- amorphous Hf42Ti31La14Ba13 oxide: ML-r2SCAN (remark: a learned potential made the glass) εs 19.9